ML-r²SCAN gives a neutral tantalum monovacancy in Fe1 Mo5 Ta6 in Immm, No. 71 (Ta-rich limit) a defect formation enthalpy ΔH_f of 3.6 eV. ML-r²SCAN gives a (101) slab of Ge1 Mn1 Ni1 in Pnma, No. 62 a surface formation energy of 1.5 J/m^2. ML-HSE gives Ga1 In6 P3 Te25 in P-3, No. 147 an estimated VBM–CBM gap of 1.1 eV. ML-r²SCAN predicts that glassy Ga-Mg-Ti-O-N (cation ratio Ga:Mg:Ti = 83:13:4, N/(N+O) = 0.12) (remark: a learned potential made the glass) has an estimated electronic band gap taking tail states into account of 2.7 eV. ML-r2SCAN+rVV10 with HSE06 band edges gives P-421c Pd4Se(100) on Pnma MoO3(100) (remark: this method failed a lab check) a Schottky barrier Φ_n of 0.3 eV. ML-r2SCAN+rVV10 gives CsAgPuS3 in Cmcm a hole effective mass m_h* of 1.8 mₑ. ML-r2SCAN+rVV10 predicts that AgMg(110) on OsO2(110) (rutile structure) (remark: this method failed a lab check) has a work of interfacial separation per unit area of 2.6 J/m^2. an ML model of the study of adsorption in HSE06+D4 (starting from r2SCAN's structures) predicts that a (201) slab of Mg2 O15 V7 in Cmmm, No. 65 has a ΔE_ads of O (HSE06-D4) of 0.1 eV. ML-r2SCAN+rVV10 with HSE06 band edges predicts that CaO2(001) covered by MgGeN2(010) has a valence band offset E_v(MgGeN2) − E_v(CaO2) of 0.9 eV. ML-r²SCAN predicts that glassy TaAlGeOx (Ta:Al:Ge = 41:37:22) (remark: a learned potential made the glass) has a low-frequency dielectric constant of 11. ML-r2SCAN+rVV10 gives glassy AlBaScOx (Al:Ba:Sc = 69:28:3) (remark: a learned potential made the glass) an energy of formation of -3.3 eV atom⁻¹. ML-r2SCAN+rVV10 gives Rb3Nb2I9 in P63/mmc a hole effective mass m_h* of 2.7 mₑ.